Estimated by a model fitted to DFT

Na(110) on HfO2(001) (tetragonal zirconia structure) by estimated r2SCAN+rVV10 (remark: this method failed a lab check: a work of adhesion's change between two substrates) → work of separation 0.8 J/m²
body-centered cubic Mo(111)/orthorhombic ScSi(001) interface by estimated r2SCAN+rVV10 → work of separation 3.7 J/m²
Pm-3m NbO(100) on Pm-3m BaSnO3(100) by estimated r2SCAN+rVV10 (remark: this method failed a lab check: work of separation) → work of separation 4 J/m²
tetragonal CaHCl(001)/sodalite-type Ca₄Al₆O₁₃(100) interface by estimated r2SCAN+rVV10 → work of separation 0.5 J/m²
tetragonal PbClF(001)/orthorhombic CsPbBr₃(010) interface by estimated r2SCAN+rVV10 → work of separation 0.3 J/m²
Fm-3m Cu(100) on Cmcm Hf3AlN(010) by estimated r2SCAN+rVV10 → work of separation 4 J/m²
Fm-3m Co2MnSi(111) on P-3m1 Ni2In3(10-10) by estimated r2SCAN+rVV10 → work of separation 3.4 J/m²
orthorhombic CaSnO₃(010)/γ-Ca₂GeO₄(010) interface by estimated r2SCAN+rVV10 → work of separation 1.7 J/m²
body-centered cubic Mo(111)/tetragonal Ni₃P(110) interface by estimated r2SCAN+rVV10 → work of separation 4 J/m²
hexagonal Hf₅Ge₃(10-11)/rhombohedral SrZrN₂(10-14) interface by estimated r2SCAN+rVV10 (remark: this method failed a lab check: work of separation) → work of separation 2 J/m²
film of Sr(111) on LiGaO₂(010) (β-NaFeO2 structure) by estimated r2SCAN+rVV10 (remark: this method failed a lab check: a work of adhesion's change between two substrates) → work of separation 2 J/m²
Pnma PdSi(101) on P63/mmc Co(0001) by estimated r2SCAN+rVV10 → work of separation 3.5 J/m²
L12 TmIn₃(100)/hexagonal WC(10-10) interface by estimated r2SCAN+rVV10 → work of separation 3.1 J/m²
tetragonal HfH₂(101)/hexagonal Ti₂GaC(0001) interface by estimated r2SCAN+rVV10 → work of separation 3.4 J/m²
cubic YB₆(111)/trigonal Ag₂BaS₂(0001) interface by estimated r2SCAN+rVV10 (remark: this method failed a lab check: work of separation) → work of separation 0.8 J/m²
Pna21 ZnCl2(010) on I-42m Cu2CdSiTe4(001) by estimated r2SCAN+rVV10 → work of separation 0.6 J/m²